# Values estimated by a neural network for known or invented materials (not simulated directly)

Within ML-r2SCAN+rVV10, Rb2Te2 (Immm) is found to have a lateral contraction ratio ν of 0.326.

Within ML-r2SCAN meta-GGA, Fe3Si6NiO5 (Cmcm) is found to have a lateral contraction ratio ν of 0.296.

GaBO3 (R-3c) was studied in ML-r2SCAN meta-GGA, where its lateral contraction ratio ν equals 0.272.

Within ML-r2SCAN meta-GGA, Al5In12Pt15 (Aea2) is found to have a lateral contraction ratio ν of 0.340.